crystal; space group; method; formation energy per atom [eV atom⁻¹]
Ta4Nb4NiNSi2; P4, No. 75; ML-r2SCAN; -0.6
GeH6N8O5; P21/m, No. 11; ML-r2SCAN+rVV10; -0.3
SmY3O6; P1, No. 1; ML-r2SCAN; -3.8
Cu20Te6S9I3Br2; R-3m, No. 166; ML-r2SCAN+D4; -0.2
K2La2US6; C2/m, No. 12; ML-r2SCAN+rVV10; -2.1
RbHCl2; I4/mcm, No. 140; ML-r2SCAN+rVV10; -1.5
TmW3B8; P6/mmm, No. 191; ML-r2SCAN; -0.4
potassium hexafluoroiridate(IV) (K2IrF6); P-3m1, No. 164; ML-r2SCAN; -2.4
NaZnAgRuO4; P-1, No. 2; ML-r2SCAN; -1.2
NbCuB2; Pbcm, No. 57; ML-r2SCAN; -0.5
RaPd3O4; Pm-3n; ML-HSE06; -1.1
LaZr4NbO4Te2; P4/mmm; ML-PBEsol; -2.2
V5AlRu10B4; P4/m; ML-r2SCAN; -0.5
V3F10; Pmma, No. 51; ML-r2SCAN+U; -3.1
Yb3GaN; Pm-3m, No. 221; ML-r2SCAN; -0.9
Ca2Au4Ga3; C2/m; ML-r2SCAN; -0.6
Mg4Ir2C3O13; P-1, No. 2; ML-r2SCAN; -1.8
ZrPu2O5; P63mc; ML-r2SCAN; -3.6
CoMg4O5; I-4, No. 82; ML-HSE06+D3; -2.5
Mg4SnB2; C2/m, No. 12; ML-PBEsol; 0.0
Mg2Au5Ga; I4/mmm; ML-r2SCAN; -0.3
Bi2O2(SeO3); C2/m, No. 12; ML-r2SCAN+rVV10; -1.2
Y(OH)S; Pnma, No. 62; ML-r2SCAN; -2.3
Nd5Nb6Fe5B12; Imm2, No. 44; ML-r2SCAN; -0.4